Q: What does ML-r²SCAN and PBEsol+U give for Bi2CrMnCa2O10 (space group Pbca)?
A: The intensity of the strongest IR band is 1809 km/mol.

Task: estimate the ML-r²SCAN with HSE06 band edges result for the point defect H_i in Be2Si2AsP3 (space group C2) (in the growth that favours it most) (remark: further charges may be stable).
Answer: formation energy at the VBM for charge state -1 3.43 eV

Q: What does ML-r²SCAN+rVV10 give for Y2La6GeTe4As3 (space group R-3m)?
A: The absorptive part of the interband relative permittivity at 1.25 eV is 2.71.

Task: estimate the ML-r²SCAN result for Sn3Fe14Zr3Hf3As34 (space group P63/mmc).
Answer: atomization energy per atom with SOC 3.92 eV per atom